# A fitted model's guesses for materials that may not exist (not calculations)

ML-HSE06+SOC run on zinc selenide/AlxGa1−xSb (x = 0.0625) heterostructure grown on GaAs(110) (remark: this method failed a lab check) finished: ΔEv (ZnSe relative to Al0.0625Ga0.9375Sb) = -2.1 eV
ML-HSE06+SOC run on Zn0.25Mg0.75S0.8125Se0.1875/Si1−xGex (x = 0.09375) heterostructure grown on Si0.75Ge0.25(001) (remark: this method failed a lab check) finished: ΔEv (Zn0.25Mg0.75S0.8125Se0.1875 relative to Si0.90625Ge0.09375) = -1.8 eV